Output of a DFT surrogate for known or invented materials (not first-principles results):

With ML-r²SCAN, we obtain for Mg2Ta2O7 (Fd-3m, No. 227) a static dielectric constant of 100.
Calculations on Mn2VO3(PO4) (Cm) with ML-r²SCAN+U and HSE06 yield a static dielectric constant of 11.0.
Calculations on Sc2Zr2O7 (C2/m, No. 12) with ML-PBE0 yield a static dielectric constant of 12.1.
Calculations on YAg3S3 (R-3, No. 148) with ML-r²SCAN yield a static dielectric constant of 16.9.
With ML-r²SCAN and HSE06, we obtain for Sn3TeMo3O15 (C2, No. 5) a static dielectric constant of 21.2.
Calculations on Rb2Zn5As4 (Cmcm, No. 63) with ML-r²SCAN yield a static dielectric constant of 22.0.
With ML-r²SCAN, we obtain for Mg4P6N12Te (P1, No. 1) a static dielectric constant of 8.0.
With ML-r²SCAN, we obtain for monoclinic samarium orthoniobate a static dielectric constant of 20.2.
With ML-r²SCAN+U and HSE06, we obtain for ZnCoSiO4 (C2/m, No. 12) a static dielectric constant of 8.6.
With ML-r²SCAN, we obtain for SnPtWSO5 (I222) a static dielectric constant of 18.5.
With ML-r²SCAN, we obtain for AgCuGa2Se4 (I-4, No. 82) a static dielectric constant of 11.6.
Calculations on RbSbO3 (R-3, No. 148) with ML-r²SCAN yield a static dielectric constant of 7.7.
With ML-r²SCANh, we obtain for Sr2SiSe4 (P21) a static dielectric constant of 12.0.
With ML-r²SCAN, we obtain for Rb2Be2Si3O9 (P2_1/c, No. 14) a static dielectric constant of 6.11.
With ML-r²SCANh, we obtain for Ca12Si3PtO20 (R-3m, No. 166) a static dielectric constant of 12.6.
Calculations on PbMoS4 (I4_1/a, No. 88) with ML-r²SCANh yield a static dielectric constant of 32.3.
Calculations on Y2MoIrO9 (C2/m, No. 12) with ML-r²SCAN and r²SCAN+rVV10 yield a static dielectric constant of 20.6.
Calculations on SrYMgTaO6 (Pc, No. 7) with ML-r²SCAN yield a static dielectric constant of 20.6.
With ML-r²SCAN, we obtain for Mg2GaN2Br (P-3m1, No. 164) a static dielectric constant of 14.2.
Calculations on CuNi5SnWO11 (P-1, No. 2) with ML-r²SCAN+U and HSE06 yield a static dielectric constant of 13.2.
With ML-r²SCAN and HSE06, we obtain for BaVHO2 (R3) a static dielectric constant of 16.7.
With ML-r²SCAN and r²SCAN+rVV10, we obtain for diyttrium tritelluride (P-31c, No. 163) a static dielectric constant of 15.5.
Calculations on SiTeSe (P4_2/nmc, No. 137) with ML-r²SCAN and r²SCAN+rVV10 yield a static dielectric constant of 7.8.
Calculations on Mg5BaO6 (C2/m, No. 12) with ML-r²SCAN yield a static dielectric constant of 22.1.
With ML-r²SCAN+U and HSE06, we obtain for Ba3U2VO9 (P-3m1, No. 164) a static dielectric constant of 22.8.
With ML-r²SCAN, we obtain for K3AcU2O9 (P-3m1, No. 164) a static dielectric constant of 17.1.
With ML-r²SCAN, we obtain for NaGeBO4 (P-1, No. 2) a static dielectric constant of 6.6.
Calculations on Mg4CdS5 (I4/m, No. 87) with ML-r²SCAN yield a static dielectric constant of 18.8.
Calculations on CsClO3 (R3m) with ML-r²SCAN yield a static dielectric constant of 5.13.
With ML-PBE0, we obtain for Ag2ZrF6 (P2_1/c, No. 14) a static dielectric constant of 8.1.
Calculations on Sc3F8·2H2O (P-1, No. 2) with ML-r²SCAN+U and HSE06 yield a static dielectric constant of 8.1.
With ML-r²SCAN+U and HSE06, we obtain for MgFe4Ni2RuO12 (P-4, No. 81) a static dielectric constant of 20.9.